Estimates, from a fitted model

For each compound: ML-estimated bulk modulus B [GPa]; ML-estimated enthalpy of formation ΔH_f [eV/atom]; ML-estimated highest zone-centre phonon frequency [meV]; ML-estimated Debye temperature [kelvins]
SrSe0.5S0.5, 50 -2.41 24.8 290
SbO, 37.7 -1.20 69.6 250
Ir(SbO4)F, 107 -1.38 111 340
HgSbBr4, 15.3 -0.61 27.7 110
trigonal K3P3O8 (P-3m1), 28.1 -2.54 147 320
Si0.7Pt0.3H, 50.1 -0.18 226 350
cubic RuCoBa2O6 (Fm-3m), 120 -2.12 85.7 360
NaSeF5, 16.8 -2.12 78.0 230
Ba0.92Ni4Sb7.14Sn4.86, 83 -0.31 26.4 270
Yb0.25Er0.75VO4, 141 -3.18 115 420
Sr6Mn(InN2)2N3, 79 -0.76 82.8 320
cubic Ti0.98V0.02 (Im-3m), 99 0.02 30.2 330
GeWO4, 189 -1.97 104 510
Ga2Nb2N, 169 -0.70 69.6 410
orthorhombic FeH10N2Co5O (Pnma), 89 -0.27 246 510
Pd2In7Ce, 74 -0.51 23.4 200
Sr2GeO4, 88 -2.86 98.3 400
Al0.54Ga0.46PO4, 33.1 -2.76 151 450
Na0.06K0.94BO2, 36.4 -2.54 188 360
Mo2P, 248 -0.45 53.3 440
Ni3Rb2H8Se4O16, 36.5 -1.17 245 330
Ag0.04Ge0.96, 65 0.04 33.4 310
CuCoS2, 98 -0.46 50.6 330
Sr(HS)2, 20.8 -1.10 383 240
Au2HfRb2, 24.6 -0.26 19.4 120
Sb2BO, 46.8 -0.72 105 260
Nb3S, 200 -0.59 49.7 370
Mo2Zn3Br6O22, 24.0 -0.61 114 240
LiEuGe3, 47.9 -0.51 37.3 250
Cr3Gd3Nd8Ge2O25, 167 -3.31 91.2 440
Ca3Ge9B36Ru, 145 -0.23 123 770
Si0.96NiGe0.04O3, 149 -2.35 127 670